Machine-learning estimates, not calculations

Q: What does ML-predicted r2SCAN give for Ga_Zr bound to a nearest-neighbour Zr vacancy in the -5 charge state in ZrO2 in P42/nmc (tetragonal)?
A: The hopping barrier for long-range diffusion is 2.56 eV.

Q: What does surrogate r2SCAN give for the interstitial Ti atom [+4] in rhombohedral YOF?
A: The kinetic barrier to long-range diffusion is 2.18 eV.

Q: What does ML-predicted r2SCAN give for the interstitial Mn atom carrying total charge +3 in rutile TiO2?
A: The migration barrier is 1.17 eV.

Task: estimate the ML-predicted HSE06 result for interstitial Mg carrying total charge +2 in 3C-SiC.
Answer: diffusion barrier 2.44 eV

Q: What does ML-predicted r2SCAN give for the interstitial Ru atom [0] in BeO (wurtzite)?
A: The long-range migration barrier is 0.98 eV.

Task: estimate the estimated r2SCAN result for diffusing S interstitials carrying total charge -2 in GaP in F-43m (zinc-blende).
Answer: energy barrier for diffusion (excluding formation) 1.14 eV

Task: estimate the ML-r2SCAN result for In(i)(+3) in zircon, ZrSiO4.
Answer: hopping barrier for long-range diffusion 0.42 eV

Q: What does surrogate HSE06 give for the Sb interstitial with charge +3 in Ge (diamond-cubic)?
A: The migration barrier is 1.4 eV.

Task: estimate the ML-predicted HSE06 result for He atom at an interstitial site in the 0 charge state in Ga2O3 in C2/m (β-phase).
Answer: activation energy for migration 0.53 eV

Q: What does surrogate r2SCAN give for diffusing Cl interstitials in charge state +3 in GaN in P63mc (wurtzite)?
A: The activation energy for migration is 1.49 eV.

Task: estimate the ML-predicted r2SCAN result for I in interstitial configuration, q = +1 in diamond.
Answer: migration barrier 6.13 eV

Task: estimate the estimated r2SCAN result for Co in interstitial configuration in charge state +1 in ZnTe (zinc-blende).
Answer: energy barrier for diffusion (excluding formation) 0.48 eV

Task: estimate the ML-r2SCAN result for Mn_int in the +1 charge state in GaSb (zinc-blende).
Answer: migration barrier 0.4 eV

Q: What does estimated DFT-r2SCAN give for interstitial vanadium diffusion in fluorite-type calcium fluoride (doubly positive)?
A: The migration barrier is 2.25 eV.

Q: What does ML-estimated r2SCAN give for diffusing Ni interstitials carrying total charge +2 in AlAs in F-43m (zinc-blende)?
A: The kinetic barrier to long-range diffusion is 0.66 eV.

Q: What does ML-predicted r2SCAN give for Ga-site W with an adjacent Ga vacancy carrying total charge -2 in zinc-blende GaAs?
A: The long-range migration barrier is 2.19 eV.

Task: estimate the ML-estimated r2SCAN result for I_O + V_O complex carrying total charge +3 in In2O3 in Ia-3 (bixbyite).
Answer: diffusion barrier 2.41 eV

Task: estimate the ML-HSE06 result for Ag_int with charge +2 in rock-salt MgO.
Answer: hopping barrier for long-range diffusion 0.67 eV

Task: estimate the ML-predicted r2SCAN result for Si_Te + V_Te complex in charge state +2 in CdTe in F-43m (zinc-blende).
Answer: activation energy for migration 1.08 eV

Q: What does ML-estimated r2SCAN give for Mo interstitial carrying total charge +6 in Al2O3 (θ-phase)?
A: The migration barrier is 2.66 eV.

Task: estimate the ML-r2SCAN result for interstitially diffusing Ru in charge state +2 in SiGe in F-43m (ordered zinc-blende).
Answer: energy barrier for diffusion (excluding formation) 1.23 eV

Q: What does ML-estimated r2SCAN give for the Te_Rh–V_Rh complex in Rh in Fm-3m (fcc)?
A: The long-range migration barrier is 1.87 eV.

Q: What does estimated r2SCAN give for Cr(i) [+1] in zinc-blende BAs?
A: The hopping barrier for long-range diffusion is 2.04 eV.

Task: estimate the ML-estimated r2SCAN result for Cr(i) with charge 0 in ZnSe (zinc-blende).
Answer: migration barrier 0.61 eV

Q: What does surrogate r2SCAN give for the Se_O-V_O pair, q = +2 in hafnon, HfSiO4?
A: The energy barrier for diffusion (excluding formation) is 3.03 eV.

Q: What does ML-estimated r2SCAN give for copper migration by the interstitial mechanism in SiO2 in P3221 (α-quartz, charge 0)?
A: The migration energy is 0.1 eV.

Task: estimate the ML-estimated r2SCAN result for Co migration by the interstitial mechanism in Sc2O3 in Ia-3 (bixbyite, charge +1).
Answer: diffusion barrier 1.34 eV

Q: What does estimated r2SCAN give for diffusing Bi interstitials in the +5 charge state in wurtzite AlN?
A: The long-range migration barrier is 3.04 eV.

Task: estimate the ML-estimated r2SCAN result for Si_int [+2] in WS2 (bulk 2H).
Answer: activation energy for migration 1.15 eV

Q: What does estimated r2SCAN give for vacancy-mediated Te_O (V_O partner) with charge 0 in SrTiO3 (tetragonal)?
A: The migration enthalpy is 2.4 eV.

Task: estimate the ML-r2SCAN result for the Ag_Nb-V_Nb pair in bcc Nb.
Answer: migration enthalpy 1.11 eV

Q: What does estimated r2SCAN give for Be_Sn + V_Sn complex [-6] in SnO2 (rutile)?
A: The migration enthalpy is 1.84 eV.